Formula	Symmetry	Theory	Remark	Result
trigonal PdYAsO6	P312, no. 149	ML-r²SCAN+rVV10, averaged at 300 K	-	mean hole mass 4.0 mₑ
a-(TiO2)0.817(Nb2O5)0.136(La2O3)0.047	-	ML-r²SCAN+rVV10	a learned potential made the glass	formation energy -3.25 eV/atom